{"formula": "amorphous Zr80Ta20 oxide", "xc": "ML-r²SCAN+rVV10", "remark": "a learned potential made the glass", "Young modulus [GPa]": 131}
{"formula": "amorphous Zn0.45Al0.3Ta0.25Ox", "xc": "ML-r²SCAN+rVV10", "remark": "a learned potential made the glass", "Young modulus [GPa]": 105}
{"formula": "amorphous Co64Si31Hf5 oxide", "xc": "ML-r²SCAN+rVV10", "remark": "a learned potential made the glass", "Young modulus [GPa]": 82}
{"formula": "amorphous Si-Ge-O-N (cation ratio Si:Ge = 73:27, N/(N+O) = 0.3)", "xc": "ML-r²SCAN+rVV10", "remark": "a learned potential made the glass", "Young modulus [GPa]": 102}
{"formula": "amorphous Si-La-Al-O-N (cation ratio Si:La:Al = 58:34:8, N/(N+O) = 0.31)", "xc": "ML-r²SCAN+rVV10", "remark": "a learned potential made the glass", "Young modulus [GPa]": 100}
{"formula": "amorphous Ga53Te43Sb4", "xc": "ML-r²SCAN+rVV10", "remark": "a learned potential made the glass", "Young modulus [GPa]": 43}
{"formula": "amorphous Hf–Ge–N–H (17 at.% Hf, 32 at.% Ge, 2 at.% N and 49 at.% H, density 2.142 g/cm³)", "xc": "ML-r²SCAN+rVV10", "remark": "a learned potential made the glass", "Young modulus [GPa]": 95}
{"formula": "amorphous Ta0.72Bi0.28Ox", "xc": "ML-r²SCAN+rVV10", "remark": "a learned potential made the glass", "Young modulus [GPa]": 77}
{"formula": "amorphous ZrTiOx (Zr:Ti = 65:35)", "xc": "ML-r²SCAN+rVV10", "remark": "a learned potential made the glass", "Young modulus [GPa]": 135}
{"formula": "amorphous Hf-Al-La-O-N (cation ratio Hf:Al:La = 69:23:8, N/(N+O) = 0.24)", "xc": "ML-r²SCAN+rVV10", "remark": "a learned potential made the glass", "Young modulus [GPa]": 149}
{"formula": "amorphous Si-Al-O-N (cation ratio Si:Al = 55:45, N/(N+O) = 0.5)", "xc": "ML-r²SCAN+rVV10", "remark": "a learned potential made the glass", "Young modulus [GPa]": 181}
{"formula": "Fe–Al–Ta glass (80 at.% Fe, 13 at.% Al and 7 at.% Ta)", "xc": "ML-DFT-r2SCAN", "remark": "a learned potential made the glass; the modulus is about 15% above a fully relaxed glass's", "Young modulus [GPa]": 144}
{"formula": "amorphous Fe57Si43 oxynitride with 24% N", "xc": "ML-r²SCAN+rVV10", "remark": "a learned potential made the glass", "Young modulus [GPa]": 103}
{"formula": "amorphous Al-Ba-Sr-O-N (cation ratio Al:Ba:Sr = 69:18:13, N/(N+O) = 0.31)", "xc": "ML-r²SCAN+rVV10", "remark": "a learned potential made the glass", "Young modulus [GPa]": 102}
{"formula": "amorphous Al0.67Si0.18La0.15Ox", "xc": "ML-r²SCAN+rVV10", "remark": "a learned potential made the glass", "Young modulus [GPa]": 112}
{"formula": "amorphous Sn69Ge20In11 oxide", "xc": "ML-r²SCAN+rVV10", "remark": "a learned potential made the glass", "Young modulus [GPa]": 114}
{"formula": "amorphous Ga–Te–Se (7 at.% Ga, 83 at.% Te and 10 at.% Se)", "xc": "ML-r²SCAN+rVV10", "remark": "a learned potential made the glass", "Young modulus [GPa]": 20}
{"formula": "Fe–Co–B glass (63 at.% Fe, 25 at.% Co and 12 at.% B)", "xc": "ML-DFT-r2SCAN", "remark": "a learned potential made the glass; the modulus is about 15% above a fully relaxed glass's", "Young modulus [GPa]": 162}
{"formula": "amorphous Al-Si-O-N (cation ratio Al:Si = 78:22, N/(N+O) = 0.45)", "xc": "ML-r²SCAN+rVV10", "remark": "a learned potential made the glass", "Young modulus [GPa]": 191}
{"formula": "Fe–Ga–B glass (50 at.% Fe, 26 at.% Ga and 24 at.% B)", "xc": "ML-DFT-r2SCAN", "remark": "a learned potential made the glass; the modulus is about 15% above a fully relaxed glass's", "Young modulus [GPa]": 145}
{"formula": "amorphous In81Sn12W7 oxide", "xc": "ML-r²SCAN+rVV10", "remark": "a learned potential made the glass", "Young modulus [GPa]": 105}
{"formula": "amorphous gallium yttrium oxide (Y/(Ga+Y) = 0.18)", "xc": "ML-r²SCAN+rVV10", "remark": "a learned potential made the glass", "Young modulus [GPa]": 113}
{"formula": "amorphous Sn–In–Sb–Se (14 at.% Sn, 14 at.% In, 30 at.% Sb and 42 at.% Se)", "xc": "ML-r²SCAN+rVV10", "remark": "a learned potential made the glass", "Young modulus [GPa]": 30}
{"formula": "amorphous C:H (5 at.% H, density 3.534 g/cm³)", "xc": "ML-r²SCAN+rVV10", "remark": "a learned potential made the glass", "Young modulus [GPa]": 723}